Estimates for ideal, clean interfaces

## Sr(001) coating on orthorhombic perovskite-structured CaTiO3(001)
ML-predicted r²SCAN+rVV10 results
remark: this method failed a lab check: a work of adhesion's change between two substrates
separation work: 1.03 J/m²

## LaRu2(110) (Fd-3m) on YNiSb(110) (F-43m)
ML-predicted r²SCAN+rVV10 results
remark: this method failed a lab check: work of separation
ideal work of separation (W_sep): 2.52 J/m²

## BP(110) (F-43m) on AgI(110) (F-43m)
ML-predicted r²SCAN+rVV10 results
ideal work of separation (W_sep): 0.62 J/m²

## Ag(111) (Fm-3m) on Al4C3(0001) (R-3m)
ML-predicted r²SCAN+rVV10 results
remark: this method failed a lab check: work of separation
ideal work of separation (W_sep): 1.07 J/m²

## Pnma Ni3B(010) on P63/mmc Cd(10-10)
ML-predicted r²SCAN+rVV10 results
ideal work of separation (W_sep): 3.05 J/m²

## ErMg(100) (Pm-3m) on HfZrO4(001) (P21) [ferroelectric hafnia (100)]
ML-predicted r²SCAN+rVV10 results
remark: this method failed a lab check: work of separation
ideal work of separation (W_sep): 3.18 J/m²

## TaSe3(10-2) (P21/m) on Nb3Se4(10-10) (P63/m)
ML-predicted r²SCAN+rVV10 results
ideal work of separation (W_sep): 1.36 J/m²

## AgCd2GaS4(100) (Pmn21) on KO(010) (Cmce)
ML-predicted r²SCAN+rVV10 results
ideal work of separation (W_sep): 0.73 J/m²

## Y2BiO2(001) (I4/mmm) on TbHg(111) (Pm-3m)
ML-predicted r²SCAN+rVV10 results
ideal work of separation (W_sep): 2.19 J/m²

## RuO2(100) (P42/mnm) on CsN3(112) (I4/mcm)
ML-predicted r²SCAN+rVV10 results
remark: this method failed a lab check: work of separation
ideal work of separation (W_sep): 0.98 J/m²

## TiSi2(010) (Cmcm) on MnIr(112) (P4/mmm)
ML-predicted r²SCAN+rVV10 results
ideal work of separation (W_sep): 3.92 J/m²

## Pnma TiB(001) on P4/mbm Nb3Si2(100)
ML-predicted r²SCAN+rVV10 results
ideal work of separation (W_sep): 4.06 J/m²

## In(101) coating on rock salt-structured NaCl(001)
ML-predicted r²SCAN+rVV10 results
remark: this method failed a lab check: a work of adhesion's change between two substrates
separation work: 0.27 J/m²

## Ag(001) coating on wolframite-structured MgWO4(010)
ML-predicted r²SCAN+rVV10 results
remark: this method failed a lab check: a work of adhesion's change between two substrates
separation work: 0.58 J/m²

## CeO2(111) (Fm-3m) on GeSe(100) (Pnma)
ML-predicted r²SCAN+rVV10 results
ideal work of separation (W_sep): 0.61 J/m²

## HfO2(100) (P42/nmc) on ZnTe(110) (F-43m)
ML-predicted r²SCAN+rVV10 results
ideal work of separation (W_sep): 0.75 J/m²